Machine-learning estimates, not calculations

{"compound": "Fm-3m Au(111)/Fm-3m Th(100) interface", "method": "ML-r²SCAN+rVV10", "work of separation [J/m²]": 3.15}
{"compound": "Immm Ti3B4(001)/P63/mmc Zr2InN(10-10) interface", "method": "ML-r²SCAN+rVV10", "work of separation [J/m²]": 2.28}
{"compound": "Pm-3m LaPb3(100)/R-3m GaGeTe(0001) interface", "method": "ML-r²SCAN+rVV10", "remark": "this method failed a lab check: work of separation", "work of separation [J/m²]": 0.6}
{"compound": "Fm-3m NaI(100)/Fm-3m CeO2(111) interface", "method": "ML-r²SCAN+rVV10", "work of separation [J/m²]": 0.31}
{"compound": "Fm-3m LiBr(110) on Cmcm AgCuS(010)", "method": "ML-r²SCAN+rVV10", "work of separation [J/m²]": 0.38}
{"compound": "I4/mmm WSi2(110) on Fm-3m Li2S(111)", "method": "ML-r²SCAN+rVV10", "remark": "this method failed a lab check: work of separation", "work of separation [J/m²]": 0.69}
{"compound": "Cmc21 Rb2Se3(110) on R-3m Ba2NF(0001)", "method": "ML-r²SCAN+rVV10", "work of separation [J/m²]": 0.55}
{"compound": "film of Ce(111) on Sr-terminated SrHfO3(010) (orthorhombic perovskite type)", "method": "ML-r²SCAN+rVV10", "remark": "this method failed a lab check: a work of adhesion's change between two substrates", "work of separation [J/m²]": 1.32}
{"compound": "Pm-3n V3Si(100) on Fm-3m ErSb(100)", "method": "ML-r²SCAN+rVV10", "work of separation [J/m²]": 2.13}
{"compound": "R-3m PdCoO2(01-15)/Pca21 HfO2(100) interface", "method": "ML-r²SCAN+rVV10", "remark": "this method failed a lab check: work of separation", "work of separation [J/m²]": 1.69}
{"compound": "I4/mmm In(001)/Fm-3m Pt(111) interface", "method": "ML-r²SCAN+rVV10", "work of separation [J/m²]": 3.16}
{"compound": "P63/mmc Ru(0001)/P42/mnm RuO2(100) interface", "method": "ML-r²SCAN+rVV10", "work of separation [J/m²]": 2.87}
{"compound": "Fd-3m PrPt2(100)/I-4 Cu2ZnSnS4(100) interface", "method": "ML-r²SCAN+rVV10", "remark": "this method failed a lab check: work of separation", "work of separation [J/m²]": 2.48}
{"compound": "Pm-3m SrHg(110) on Cmcm ScGe2(021)", "method": "ML-r²SCAN+rVV10", "work of separation [J/m²]": 1.83}
{"compound": "Pm-3m Ni3Si(111)/Pbcn FeAl3Si2(001) interface", "method": "ML-r²SCAN+rVV10", "work of separation [J/m²]": 3.48}
{"compound": "I4/mcm Ir3Si(101)/Pm-3m ErMg(111) interface", "method": "ML-r²SCAN+rVV10", "work of separation [J/m²]": 4.4}
{"compound": "C2/c BiO2(111)/Fm-3m HgF2(111) interface", "method": "ML-r²SCAN+rVV10", "work of separation [J/m²]": 1.34}
{"compound": "Fd-3m Si(111)/Ibam SiSe2(100) interface", "method": "ML-r²SCAN+rVV10", "work of separation [J/m²]": 0.45}
{"compound": "Pm-3m FeCo(110) on F-43m GaSb(100)", "method": "ML-r²SCAN+rVV10", "remark": "this method failed a lab check: work of separation", "work of separation [J/m²]": 2.27}
{"compound": "P-3m1 Sb2Te(0001)/P63/mmc NiSb(10-11) interface", "method": "ML-r²SCAN+rVV10", "work of separation [J/m²]": 1.14}
{"compound": "Pnma NiSi(011)/Pnma SrIn2O4(101) interface", "method": "ML-r²SCAN+rVV10", "remark": "this method failed a lab check: work of separation", "work of separation [J/m²]": 1.93}
{"compound": "Im-3m Na(110)/R3m KBrO3(11-20) interface", "method": "ML-r²SCAN+rVV10", "remark": "this method failed a lab check: work of separation", "work of separation [J/m²]": 0.86}
{"compound": "Im-3m Ra(110)/I4/mcm Nb5Ge3(110) interface", "method": "ML-r²SCAN+rVV10", "work of separation [J/m²]": 1.8}
{"compound": "R-3m KPrS2(0001) on I-42d CuInSe2(110)", "method": "ML-r²SCAN+rVV10", "work of separation [J/m²]": 0.37}
{"compound": "P-62m Pt2Ge(11-21) on Fm-3m K2Te(111)", "method": "ML-r²SCAN+rVV10", "remark": "this method failed a lab check: work of separation", "work of separation [J/m²]": 0.6}
{"compound": "Pnma HfSi(110)/Fd-3m La2Zr2O7(110) interface", "method": "ML-r²SCAN+rVV10", "remark": "this method failed a lab check: work of separation", "work of separation [J/m²]": 1.19}
{"compound": "P4/nmm BiOF(001)/Pnma Sb2S3(100) interface", "method": "ML-r²SCAN+rVV10", "work of separation [J/m²]": 0.23}
{"compound": "P4/mmm MnPt(110) on P6/mmm NbAu2(10-10)", "method": "ML-r²SCAN+rVV10", "work of separation [J/m²]": 4.09}
{"compound": "Fm-3m CaO(100)/P3121 AlAsO4(10-12) interface", "method": "ML-r²SCAN+rVV10", "work of separation [J/m²]": 1.63}
{"compound": "Pm-3m TiTc(110)/Pm-3m HoMg(110) interface", "method": "ML-r²SCAN+rVV10", "work of separation [J/m²]": 3.09}
{"compound": "film of In(101) on WC-terminated W2C(110) (ζ-Fe2N type)", "method": "ML-r²SCAN+rVV10", "remark": "this method has passed no lab check, and failed one on pairs that react", "work of separation [J/m²]": 2.44}
{"compound": "Pm-3m SrMg(110)/Fd-3m PrMg2(110) interface", "method": "ML-r²SCAN+rVV10", "work of separation [J/m²]": 1.4}